Estimates from a network trained on simulations for known or invented materials

Within ML-r²SCAN, the (041) facet of orthorhombic Ta4CAs [Cmc2_1] is found to have a surface energy of 2.18 J/m2. Within ML-r²SCAN, the (010) facet of orthorhombic Zr4BC [Pmm2] is found to have a surface energy of 1.85 J/m2. Within ML-GGA-PBEsol, the (310) facet of tetragonal YCo9Si4 [I4/mcm] is found to have a surface energy of 2.60 J/m2. The (10-10) facet of hexagonal Gd10Si8O3 [P6/mmm] was studied in ML-r²SCAN, where its surface energy equals 1.22 J/m2. Within ML-r²SCAN, the (100) facet of orthorhombic Ca15Mn6Zn45Bi4 [Immm] is found to have a surface energy of 0.95 J/m2. The (321) facet of tetragonal Hf2Pt [I4/mcm] was studied in ML-r²SCAN, where its surface energy equals 2.06 J/m2. Within ML-r²SCAN, the (001) facet of monoclinic CsRb2LuTe3 [C2/m] is found to have a surface energy of 0.15 J/m2. Within ML-r²SCAN, the (011) facet of monoclinic Ba13GeO14 [P2_1/m] is found to have a surface energy of 0.44 J/m2. The (150) facet of orthorhombic Cd2GaGeSiAs5 [C222_1] was studied in ML-r²SCAN+rVV10, where its surface energy equals 0.78 J/m2. Within ML-r²SCAN, the (001) facet of triclinic Ta12Cr2InRh3 [P-1] is found to have a surface energy of 2.51 J/m2. The (22-1) facet of monoclinic Ba3Lu(CN2)2F5 [Cm] was studied in ML-r²SCAN, where its surface energy equals 0.58 J/m2. The (11-20) facet of rhombohedral NaCa2Mg16 [R3m] was studied in ML-r²SCAN, where its surface energy equals 0.72 J/m2.